ML-r2SCAN predicts that SrTaRh (P4/nmm, no. 129) has a bulk modulus of 57 GPa. ML-r2SCAN gives Ce$_4$Rh$_{12}$Si (Im-3m, no. 229) a bulk modulus of 180 GPa. ML-r2SCAN predicts that Zn3Cd12Se10S5 (P-1) has a bulk modulus of 55 GPa. ML-r2SCAN predicts that LiIn$_6$Ga$_2$Ni$_2$ (Fmm2, no. 42) has a bulk modulus of 67 GPa. ML-r2SCAN predicts that FrMgGaF$_6$ (Imma, no. 74) has a bulk modulus of 65 GPa. ML-r2SCAN gives S$_2$RhIn$_5$ (Cmcm, no. 63) a bulk modulus of 54 GPa. ML-r2SCAN+U gives ZnEu$_5$O$_8$ (I-4m2, no. 119) a bulk modulus of 127 GPa. ML-r2SCAN+rVV10 gives CePa$_3$Si$_3$SnSe$_4$ (R-3m, no. 166) a bulk modulus of 67 GPa. ML-r2SCAN gives MgAl$_3$SN$_3$ (Pmn2$_1$, no. 31) a bulk modulus of 154 GPa. ML-r2SCAN+U predicts that SrRaCrNbO$_6$ (Pc, no. 7) has a bulk modulus of 165 GPa. ML-r2SCAN predicts that Ti6Ge2As (P-62m) has a bulk modulus of 143 GPa. ML-r2SCAN predicts that VSn$_2$Al$_3$ (P4/mmm, no. 123) has a bulk modulus of 80 GPa.